Estimates, from a fitted model

Example 2.3. Ni2O19P4Ru2Tl2 has an ML-estimated ε_0 of 10.
Recall: the ML-estimated low-frequency dielectric constant of Ca0.75Sr0.25Ag0.95Sb (#120) is 18.0.
The ML-estimated static dielectric constant of Ca5O15Ta2V2 is roughly 13.